Output of a DFT surrogate for real and hypothetical materials (not simulated directly)

[an ML model of the study of a defect (r2SCAN, against HSE06's band edges, with one trapped carrier's self-interaction removed)] Bi2MgS4 [Fd-3m], Pb on Bi's site (remark: further charges may be stable): defect formation energy for a midgap Fermi level, minimized over the allowed atomic chemical potentials = 0.20 eV
[an ML model of the study of a defect (r2SCAN, against HSE06's band edges)] Al₃Ce₈O₄₄Sr₈Tm₉ [P2/m, #10], chlorine interstitial (remark: further charges may be stable): defect formation energy for a midgap Fermi level, minimized over the allowed atomic chemical potentials = 2.85 eV
[ML-r2SCAN with HSE06 band edges] CaGe2O5 [Pbam], Li on Ca's site, in the growth that favours it most (remark: further charges may be stable): formation energy ΔEf with the Fermi level at the center of the bandgap = 1.23 eV
[an ML model of the study of a defect (r2SCAN+rVV10, against HSE06's band edges)] AgP₁₅ [P-1, #2], tin dopant on a phosphorus site (remark: further charges may be stable): defect formation energy for a midgap Fermi level, minimized over the allowed atomic chemical potentials = 0.92 eV
[ML-r2SCAN+rVV10 with HSE06 band edges] GaAl5Sb2As4 [P-4m2], interstitial Sb, in the growth that favours it most (remark: further charges may be stable): formation energy ΔEf with the Fermi level at the center of the bandgap = 3.61 eV
[an ML model of the study of a defect (r2SCAN, against HSE06's band edges)] Cu₂GeHgS₄ [Pmn2₁, #31], hydrogen interstitial (remark: further charges may be stable): defect formation energy for a midgap Fermi level, minimized over the allowed atomic chemical potentials = 1.38 eV
[an ML model of the study of a defect (r2SCAN, against HSE06's band edges)] CdZnTe2 [Pna21], interstitial Al (remark: further charges may be stable): defect formation energy for a midgap Fermi level, minimized over the allowed atomic chemical potentials = 2.21 eV
[an ML model of the study of a defect (r2SCAN, against HSE06's band edges)] sodium telluride (Na₂Te) [Pnma, #62], fluorine dopant on a tellurium site (remark: further charges may be stable): defect formation energy for a midgap Fermi level, minimized over the allowed atomic chemical potentials = 0.63 eV
[ML-r2SCAN with HSE06 band edges] C₉H₂₀Br₅N [I-4, #82], carbon vacancy, in the growth that favours it most (remark: further charges may be stable): formation energy ΔEf with the Fermi level at the center of the bandgap = 1.18 eV
[ML-r2SCAN with HSE06 band edges] Y3TaO7 [C2221], interstitial H, in the growth that favours it most (remark: further charges may be stable): formation energy ΔEf with the Fermi level at the center of the bandgap = 0.73 eV
[an ML model of the study of a defect (r2SCAN, against HSE06's band edges)] Cu₃PS₂Se₂ [Pmn2₁, #31], germanium dopant on a phosphorus site (remark: further charges may be stable): defect formation energy for a midgap Fermi level, minimized over the allowed atomic chemical potentials = -0.06 eV
[an ML model of the study of a defect (r2SCAN, against HSE06's band edges, with one trapped carrier's self-interaction removed)] zinc silicate (Zn₂SiO₄) [I-42d, #122], thallium dopant on a silicon site (remark: further charges may be stable): defect formation energy for a midgap Fermi level, minimized over the allowed atomic chemical potentials = 3.53 eV
[ML-r2SCAN with HSE06 band edges] As₂Lu₆O₁₅Zn [C2, #5], hydrogen interstitial, in the growth that favours it most (remark: further charges may be stable): formation energy ΔEf with the Fermi level at the center of the bandgap = 0.49 eV
[ML-r2SCAN with HSE06 band edges] strontium lutetium oxide (SrLu₂O₄) [Pnma, #62], lithium dopant on a strontium site, in the growth that favours it most (remark: further charges may be stable): formation energy ΔEf with the Fermi level at the center of the bandgap = 0.08 eV
[ML-r2SCAN with HSE06 band edges] InAlO3 [P63/mmc], Pm on In's site, in the growth that favours it most (remark: further charges may be stable): formation energy ΔEf with the Fermi level at the center of the bandgap = 1.21 eV
[ML-r2SCAN+rVV10 with HSE06 band edges] AlCdCuS₃ [Cm, #8], native sulfur interstitial, in the growth that favours it most (remark: further charges may be stable): formation energy ΔEf with the Fermi level at the center of the bandgap = 1.98 eV